Please note that all values here are machine-learned estimates of the indicated method's results, not actual calculations or measurements. Some random noise has been added.

The short answer is that the ML-predicted HSE binding energy Eb (positive = bound) for neutral pair from neutral constituents for F on a lattice site complexed with Re on a lattice site in diamond cubic Si (#227) is 2.6 eV.
When Hf at an interstitial site in the interfacial region of Er5Si3/Si(001) (remark: an idealized interface) is treated with ML-predicted r²SCAN, the dopant segregation energy (best interface site relative to the semiconductor interior, negative if the interface is preferred) is -2.8 eV.
System: Re(0001)/MoSi2(001) (molybdenum disilicide structure) with 1/4 ML of F between film and substrate (remark: not checked against measurements); functional: ML-predicted r²SCAN; impurity-modified work of separation: 1.6 J m-2.
We report the ML-predicted HSE binding energy (> 0 is attractive) for neutral pair from neutral constituents for interstitial Ta adjacent to a Pt atom occupying a Ga lattice site in beta-gallium(III) oxide as 2.8 eV.
With the ML-predicted r²SCAN+rVV10 functional, the relaxed work of separation (cost per unit area of detaching the film, with the impurity on the more favourable face) for In(101) on CoSi2(110) (fluorite structure) with H at an areal density of 5.0 nm^-2 trapped beneath the film (remark: this method has passed no lab check, and failed one on pairs that react) works out to 1.4 J m-2.
The ML-predicted HSE result for the pair binding energy (energy cost of separating the pair) for neutral pair from neutral constituents of Bi on Al's site next to interstitial Sc in wurtzite AlN (P63mc) is 1.12 eV.
Turning to W$_{\mathrm{Ga}}$-V$_{\mathrm{Ga}}$ in cubic GaAs, the ML-predicted HSE E$_b$ (energy cost of separating the pair) for neutral pair from neutral constituents amounts to about 0.44 eV.
Checked the ML-predicted r²SCAN+rVV10 relaxed work of adhesion for an overlayer of Cu(001) on ZrC(110) (rock salt structure) with 1.0e15 B atoms per square centimetre at the buried interface (remark: this method has passed no lab check, and failed one on pairs that react) and got about 2.6 J m-2.
What does ML-predicted HSE give for the total binding energy of the dopant-decorated vacancy MgTeV in diamond-cubic Ge (Fd-3m) (remark: all defects neutral)? 4.4 eV.
When Y2SiO5(001) (X2 oxyorthosilicate structure) coated with Cr(110), with 11.1 atoms of Mg per square nanometre at the boundary (remark: this method failed a lab check: a work of adhesion's change between two substrates) is treated with ML-predicted r²SCAN+rVV10, the relaxed work of separation is about 1.08 J m-2.
According to ML-predicted HSE, the binding energy (positive if they attract) (between neutral defects) for Ga on Ge's site next to interstitial Ag in diamond-cubic Ge (Fd-3m) equals 1.1 eV.
As for substitutional Zn at the Si(001) face beneath a layer of Zr0.7La0.3O1.85 (remark: an idealized interface; a learned potential made the glass), the segregation energy (dopant energy at the best interface site minus that inside the semiconductor) with ML-predicted r²SCAN comes out at 0.1 eV.
For the interfacial segregation energy (energy at the preferred interface site, taking the semiconductor interior as zero) for substitutional Se at the junction of PtGe and Si(001) (remark: an idealized interface), the ML-predicted r²SCAN value is -1.8 eV.
Result for B at a site normally held by Ge at the buried interface of NiGa (CsCl type)-covered Ge(001) (remark: an idealized interface), ML-predicted r²SCAN level, dopant segregation energy (positive if the dopant prefers the semiconductor interior to every interface site): about -0.8 eV.
If ML-predicted r²SCAN is used for one In atom in place of a host Si atom at the interface between ScB2 and Si(001) (remark: an idealized interface), the resulting dopant segregation energy is -1.4 eV.
According to ML-predicted HSE, the binding energy of the complex for neutral defects (energy released on pairing) for substitutional Cl on the O site paired with substitutional Si on the O site in hexagonal La2O3 equals about 1.21 eV.
ML-predicted HSE puts the pair binding energy (neutral pair from neutral constituents, positive if bound) for a vacancy of P next to interstitial B in zinc-blende GaP (F-43m) at 4.6 eV.
We consider a monovacancy with one P and one C substituted in its first shell in diamond cubic Si (Fd-3m) (remark: all defects neutral), for which the ML-predicted HSE total cluster binding energy is 2.2 eV.
